{"formula": "Sr₃MoN₄(021) slab", "sg": "Pbca", "xc": "ML-DFT-r2SCAN", "ionization energy [eV]": 2.74}
{"formula": "Cd3Pt2O7", "sg": "Cmc21", "case": "(100) surface", "xc": "ML-DFT-r2SCAN", "ionization energy [eV]": 4.99}
{"formula": "MoGe₃P₅(0001) slab", "sg": "P3̄m1", "xc": "ML-DFT-r2SCAN", "ionization energy [eV]": 5.30}
{"formula": "SbAlP₂(010) slab", "sg": "Pmc2₁", "xc": "ML-DFT-r2SCAN", "ionization energy [eV]": 4.84}
{"formula": "HfPbO₃(112̄0) slab", "sg": "R3m", "xc": "ML-DFT-r2SCAN", "ionization energy [eV]": 5.74}
{"formula": "La2CoMnO6", "sg": "C2/m", "case": "(010) surface", "xc": "ML-r²SCAN+U+rVV10", "ionization energy [eV]": 5.43}
{"formula": "BiHfNbO6", "sg": "Pna21", "case": "(110) surface", "xc": "ML-DFT-r2SCAN", "ionization energy [eV]": 6.33}
{"formula": "Na3BP2", "sg": "Cmce", "case": "(221) surface", "xc": "ML-DFT-r2SCAN", "ionization energy [eV]": 3.75}
{"formula": "LiRhS2", "sg": "Pna21", "case": "(010) surface", "xc": "ML-r²SCAN+rVV10", "ionization energy [eV]": 5.35}
{"formula": "TeSe₂(001) slab", "sg": "P2/c", "xc": "ML-r²SCAN+D4", "ionization energy [eV]": 5.29}
{"formula": "Sr₇Br₂O₁₂(211) slab", "sg": "I4/mmm", "xc": "ML-DFT-r2SCAN", "ionization energy [eV]": 3.90}
{"formula": "Li6Zr2O7", "sg": "C2/c", "case": "(310) surface", "xc": "ML-r²SCAN+rVV10", "ionization energy [eV]": 5.18}